Estimated by a model fitted to DFT

{"formula": "YAg(100) [Pm-3m]/PdCu3(110) [Pm-3m] interface", "xc": "estimated r2SCAN+rVV10", "interfacial work of separation [J m-2]": 4.1}
{"formula": "Ti3Al(0001) [P63/mmc]/BaPdS2(110) [Cmcm] interface", "xc": "estimated r2SCAN+rVV10", "remark": "this method failed a lab check: work of separation", "interfacial work of separation [J m-2]": 2.1}
{"formula": "TiAl(101) on Zr-ended Zr2SnC(0001) (211 MAX structure)", "xc": "estimated r2SCAN+rVV10", "remark": "this method has passed no lab check, and failed one on pairs that react", "interfacial work of separation [J m-2]": 3.6}
{"formula": "FeAl3Si2(100) [Pbcn]/IrGe4(10-11) [P3121] interface", "xc": "estimated r2SCAN+rVV10", "interfacial work of separation [J m-2]": 2}
{"formula": "GaO2H(100) [Pnma]/Rb2CaH4(001) [I4/mmm] interface", "xc": "estimated r2SCAN+rVV10", "interfacial work of separation [J m-2]": 0.3}
{"formula": "ThNi2(0001) [P6/mmm]/Pd4S(110) [P-421c] interface", "xc": "estimated r2SCAN+rVV10", "interfacial work of separation [J m-2]": 4}
{"formula": "Hf(0001) [P63/mmc]/RbAu(110) [Pm-3m] interface", "xc": "estimated r2SCAN+rVV10", "remark": "this method failed a lab check: work of separation", "interfacial work of separation [J m-2]": 1.8}
{"formula": "V3Sn(111) [Pm-3n]/TiTe2(0001) [P-3m1] interface", "xc": "estimated r2SCAN+rVV10", "interfacial work of separation [J m-2]": 1.7}
{"formula": "Sn(100) [I41/amd]/SnS2(0001) [P-3m1] interface", "xc": "estimated r2SCAN+rVV10", "remark": "this method failed a lab check: work of separation", "interfacial work of separation [J m-2]": 0.4}
{"formula": "Nb3Te(100) [Pm-3n]/Pd3B(001) [Pnma] interface", "xc": "estimated r2SCAN+rVV10", "interfacial work of separation [J m-2]": 3.6}
{"formula": "Fm-3m HfN(100) on P-3m1 Ti2O(10-10)", "xc": "estimated r2SCAN+rVV10", "interfacial work of separation [J m-2]": 3}
{"formula": "Tc(10-10) [P63/mmc]/InGaSb2(100) [P-4m2] [zincblende (110)] interface", "xc": "estimated r2SCAN+rVV10", "remark": "this method failed a lab check: work of separation", "interfacial work of separation [J m-2]": 2.4}